A fitted model's guesses for materials that may not exist

According to ML-r2SCAN meta-GGA, the Zn–Ir exchange defect in Ir2Ni2Ga2ZnAl in P-3 (charge: 0) has a site-exchange energy for two neighboring atoms of 0.57 eV.
According to ML-r2SCAN meta-GGA, the B–Ir exchange defect in Ir12La7B12 in R-3m (charge: 0) has a site-exchange energy for two neighboring atoms of 2.12 eV.
At the ML-r2SCAN meta-GGA level, the Po–Mg exchange defect in MgPo in P6_3mc (charge: 0) shows a site-exchange energy for two neighboring atoms of 4.76 eV.
According to ML-r2SCAN meta-GGA, Fe and Si on each other's sites in LaFe2SiN in Cmcm (charge: 0) has a site-exchange energy for two neighboring atoms of 2.32 eV.
At the ML-r2SCAN meta-GGA level, the F–Hg exchange defect in ZnHgF4 in P2/c (charge: 0) shows a site-exchange energy for two neighboring atoms of 3.31 eV.
At the ML-r2SCAN meta-GGA level, I and O on each other's sites in SrTcO4I in C2/m (charge: 0) shows a site-exchange energy for two neighboring atoms of 3.66 eV.
At the ML-r2SCAN meta-GGA level, the Mg–Bi exchange defect in BiIn3Mg3 in Cmmm (charge: 0) shows a site-exchange energy for two neighboring atoms of 0.52 eV.
According to ML-r2SCAN meta-GGA, the Zr–Cr exchange defect in ZrCr2O4 in I4_1/a (charge: 0) has a site-exchange energy for two neighboring atoms of 1.53 eV.
According to ML-r2SCAN+U, the Fe–W exchange defect in WFeSr2O6 in R-3 (charge: 0) has a site-exchange energy for two neighboring atoms of 2.05 eV.
According to ML-r2SCAN meta-GGA, the Pd–La exchange defect in PdLa2 in Pnma (charge: 0) has a site-exchange energy for two neighboring atoms of 2.28 eV.
According to ML-r2SCAN meta-GGA, B and S on each other's sites in B3S4 in P63/m (charge: 0) has a site-exchange energy for two neighboring atoms of 5.34 eV.
According to ML-r2SCAN meta-GGA, Ge and Sr on each other's sites in SrCaGe in F-43m (charge: 0) has a site-exchange energy for two neighboring atoms of 4.71 eV.
According to ML-r2SCAN meta-GGA, Sb and Ir on each other's sites in IrSb3 in Im-3 (charge: 0) has a site-exchange energy for two neighboring atoms of 5.26 eV.
According to ML-r2SCAN+rVV10, the Ba–Zn exchange defect in Zn2BaP2 in P-3m1 (charge: 0) has a site-exchange energy for two neighboring atoms of 4.42 eV.
At the ML-r2SCAN meta-GGA level, Li and Rh on each other's sites in Li2Mg6Zn3RhF24 in P2/m (charge: 0) shows a site-exchange energy for two neighboring atoms of 2.36 eV.
At the ML-r2SCAN meta-GGA level, the Ir–Sc exchange defect in IrSc3I4 in Immm (charge: 0) shows a site-exchange energy for two neighboring atoms of 3.57 eV.